GeAsSe (C2/m, no. 12), substitutional F on the Se site
functional: ML-r2SCAN+rVV10 with HSE06 band edges
remark: further charges may be stable
transition level ε(0/1−) measured from the VBM: 0.57 eV